Estimates for ideal, clean interfaces

When Pnma YF3(101) on R-3m Th3N4(0001) is calculated with surrogate r2SCAN+rVV10, the work of separation is 1.2 J/m².

When a film of Hf(10-10) on PtS2(0001) is calculated with surrogate r2SCAN+rVV10 (remark: this method failed a lab check: work of separation), the work of separation is 3.5 J/m².